| Formula | Space group | Case | Functional | Remark | Result |
|---|---|---|---|---|---|
| FeY2BaS5 | Pbca | - | ML-r²SCAN | - | average electron effective mass 7.1 mₑ |
| crystalline MoZrN2 deposited on a-ZrO2, interfacial oxygen 2 nm⁻² | - | - | ML-r²SCAN | a learned potential made the glass | ideal work of separation with unrelaxed surfaces 4.41 J m⁻² |
| WCaMg2O6 | P2_1/c | (10-1) surface plane, from the bulk band edges | ML-HSE06 | - | VBM depth below vacuum 7.98 eV |
| Fe3Cs4BO8 | I4/mcm | - | ML-r²SCAN | - | optical dielectric constant 3.66 |
| RuMg2La | Cmcm | - | ML-r²SCAN | - | bulk modulus K 55 GPa |
| Ru3OsTb | Pm-3m | - | ML-r²SCAN | - | intrinsic resistivity at 300 K 27.2 μΩ-cm |
| CrB(010) on Ag2BaSnS4(100) | - | - | ML-r2SCAN+rVV10 with HSE06 band edges | this method failed a lab check | barrier height ΦBn 1.06 eV |
| MgSiN2 | Pna21 | - | ML-r²SCAN | - | αV/3 at 300 K 3.8 ppm/°C |